Surrogate-model predictions

surrogate r2SCAN+rVV10 gives NiTe2 (0001) (P-3m1) with a ZrTe2 (0001) (P-3m1) overlayer an interfacial work of separation of 0.44 J/m^2. surrogate r2SCAN+rVV10 gives R3m NiS(11-20) on Fddd TiSi2(111) an interfacial work of separation of 1.96 J/m^2. surrogate r2SCAN+rVV10 predicts that I4/m Ta4N5(100) on P6/mmm NbB2(10-11) has an interfacial work of separation of 2.2 J/m^2. surrogate r2SCAN+rVV10 gives AuSn4 (001) (Ccce) with a V3Ge (111) (Pm-3n) overlayer an interfacial work of separation of 2.88 J/m^2. surrogate r2SCAN+rVV10 gives Pm-3m TbMg(110) on Cmcm HfGe2(010) an interfacial work of separation of 2.44 J/m^2. surrogate r2SCAN+rVV10 predicts that YPd3 (110) (Pm-3m) with an Al (111) (Fm-3m) overlayer has an interfacial work of separation of 3.63 J/m^2. surrogate r2SCAN+rVV10 predicts that RuGe (110) (P213) with a SrSn (010) (Cmcm) overlayer (remark: this method failed a lab check: work of separation) has an interfacial work of separation of 1.49 J/m^2. surrogate r2SCAN+rVV10 gives SrS2 (001) (I4/mcm) with a MnO (100) (Fm-3m) overlayer an interfacial work of separation of 0.71 J/m^2. surrogate r2SCAN+rVV10 predicts that Ag (111) (Fm-3m) with a NbSb2 (001) (C2/m) overlayer has an interfacial work of separation of 1.99 J/m^2. surrogate r2SCAN+rVV10 predicts that TbMg (100) (Pm-3m) with a HoS (100) (Fm-3m) overlayer has an interfacial work of separation of 1.98 J/m^2. surrogate r2SCAN+rVV10 predicts that Pnma PtGe(001) on R-3m CuRhO2(11-20) (remark: this method failed a lab check: work of separation) has an interfacial work of separation of 2.17 J/m^2. surrogate r2SCAN+rVV10 gives AgCd2GaS4 (110) (Pmn21) with a MoGe2 (101) (Pnma) overlayer (remark: this method failed a lab check: work of separation) an interfacial work of separation of 1.33 J/m^2. surrogate r2SCAN+rVV10 predicts that CaS (100) (Fm-3m) with a Ti5Te4 (110) (I4/m) overlayer (remark: this method failed a lab check: work of separation) has an interfacial work of separation of 0.37 J/m^2. surrogate r2SCAN+rVV10 gives FePt (101) (P4/mmm) with a NbP (001) (I41md) overlayer an interfacial work of separation of 4.43 J/m^2. surrogate r2SCAN+rVV10 predicts that TaP (103) (I41md) with a TaSb2 (001) (C2/m) overlayer has an interfacial work of separation of 2.73 J/m^2. surrogate r2SCAN+rVV10 predicts that R-3 CaSnO3(01-12) on Pm-3m TlBr(110) has an interfacial work of separation of 0.77 J/m^2. surrogate r2SCAN+rVV10 gives a Cd (0001)/PtSi (111) (MnP structure) stack (remark: this method has passed no lab check, and failed one on pairs that react) an interfacial work of separation of 1.66 J/m^2. surrogate r2SCAN+rVV10 predicts that MgCu2 (100) (Fd-3m) with a TiB2 (10-12) (P6/mmm) overlayer has an interfacial work of separation of 3.2 J/m^2. surrogate r2SCAN+rVV10 predicts that GaSe (0001) (P-6m2) with a Mg (0001) (P63/mmc) overlayer (remark: this method failed a lab check: work of separation) has an interfacial work of separation of 0.28 J/m^2. surrogate r2SCAN+rVV10 gives Pmmn Cu3Ge(001) on Fm-3m Cu(111) an interfacial work of separation of 2.67 J/m^2. surrogate r2SCAN+rVV10 gives PbTe (100) (Fm-3m) with a HfZrO4 (001) (P21) [ferroelectric hafnia (100)] overlayer an interfacial work of separation of 0.53 J/m^2. surrogate r2SCAN+rVV10 predicts that P4/mbm V3B2(110) on I41/amd YSi2(001) has an interfacial work of separation of 3.83 J/m^2. surrogate r2SCAN+rVV10 predicts that Lu (10-11) (P63/mmc) with a ScNi2 (111) (Fd-3m) overlayer has an interfacial work of separation of 3.9 J/m^2. surrogate r2SCAN+rVV10 gives TlErS2 (0001) (R-3m) with a Bi2Te3 (0001) (R-3m) overlayer an interfacial work of separation of 0.21 J/m^2.